Compound  Space group  Case  Functional  Remark  Result
Mg3La–aluminum phosphide (110) interface  -  -  ML-r²SCAN  -  interface energy -0.3 J/m²
magnesium sulfide (100) on top of TiW (110) [bcc (110)]  -  -  ML-r2SCAN+rVV10  this method failed a lab check  work of separation per unit area 1.8 J/m²
SrMnIrSi2  I-4m2, No. 119  -  ML-r²SCAN  -  bulk modulus B0 94 GPa
KH4C2PO6  P21, No. 4  temperature: 300  ML-r²SCAN  -  direction-averaged phonon thermal conductivity of the isotopically pure crystal at 300 K from the Boltzmann transport equation with r2SCAN 0.9 W m⁻¹ K⁻¹
AlSbMoPt2Au16  C222, No. 21  -  ML-r²SCAN  -  estimated band gap 0.0 eV
amorphous Ge46Te32Se22  -  -  ML-r2SCAN with HSE06's shift  a learned potential made the glass; this method failed a lab check  estimated E_Tauc 0.5 eV
VPd2  Fd-3m, No. 227  (110) slab  ML-r²SCAN  -  surface energy per unit area 1.9 J/m²
BaSmSn2Pd  P6/mmm, No. 191  -  ML-r²SCAN  -  Drude plasma frequency 2.7 eV